Calculated results with some random noise added

| Compound | Symmetry | Case | Theory | Remark | Result |
|---|---|---|---|---|---|
| 4H-SiC | P63mc, hexagonal | defect pair of a silicon vacancy defect and titanium substituting for silicon | approximate HSE | Ti_Si–v_Si(-4) may not be converged; Ti_Si–v_Si can rearrange into a lower defect; v_Si(-4) may not be converged; v_Si can rearrange into a lower defect | E_b (> 0 is attractive) for E_F at the CBM 0.24 eV |
| baddeleyite-type HfO2 | - | defect pair of an oxygen vacancy defect and fluorine substituting for oxygen | approximate HSE | - | E_b (> 0 is attractive) for (F_O–Vac_O)^{2-} formed from F_O^{0} + Vac_O^{2-} 0.57 eV |
| baddeleyite (ZrO2) | - | defect pair of an oxygen vacancy defect and an oxygen vacancy defect | approximate HSE | - | E_b (> 0 is attractive) for neutral pair from neutral constituents 0.22 eV |
| HfZrO4 | Pc | Al on Hf's site next to Si on Hf's site, an ordered alloy | approximate HSE | some electrons of Al_Hf–Si_Hf(-3) may be the host's own; some electrons of Si_Hf(-2) may be the host's own | E_b (> 0 is attractive) for (Al_Hf–Si_Hf)^{3-} formed from Al_Hf^{-} + Si_Hf^{2-} 0.95 eV |
| alpha-Al2O3 | R-3c | C on Al's site next to a vacancy of Al | approximate HSE | the host may rearrange around v_Al(+1); v_Al can rearrange into a lower defect | E_b (> 0 is attractive) for (C_Al–Vac_Al)^{2+} formed from C_Al^{+} + Vac_Al^{+} 1.26 eV |